At the ML-DFT (r2SCAN) level, the (213) surface of Ti2CoGa2 (I41/amd) shows an electron work function of 4.21 eV.